# Machine-learning estimates (not calculations)

| compound | functional | remark | electron Schottky barrier [eV] |
|---|---|---|---|
| zirconium trisulfide monolayer supported on iridium(110) | ML-r2SCAN+rVV10 with HSE06 band edges | this method failed a lab check | 0.31 |
| monolayer antimonene on W(110) | ML-r2SCAN+rVV10 with HSE06 band edges | this method failed a lab check | 0.88 |
| h-BN monolayer supported on molybdenum(111) | ML-r2SCAN+rVV10 with HSE06 band edges | this method failed a lab check | 1.89 |
| bismuth oxyiodide monolayer supported on tantalum carbide (100) | ML-r2SCAN+rVV10 with HSE06 band edges | this method failed a lab check | -0.61 |
| bismuth oxybromide monolayer supported on platinum(100) | ML-r2SCAN+rVV10 with HSE06 band edges | this method failed a lab check | -0.15 |
| WSSe monolayer (Se side down) supported on silver(100) | ML-r2SCAN+rVV10 with HSE06 band edges | this method failed a lab check | 0.76 |
| phosphorene monolayer supported on cobalt(10-10) | ML-r2SCAN+rVV10 with HSE06 band edges | this method failed a lab check | 0.61 |
| MoSSe monolayer (S side down) supported on hafnium(10-10) | ML-r2SCAN+rVV10 with HSE06 band edges | this method failed a lab check | 0.98 |